At the ML-r2SCAN+rVV10, averaged at 300 K level, LaInO3 (Pnma, orthorhombic) shows a mean hole effective mass m_h* of 1.54 mₑ.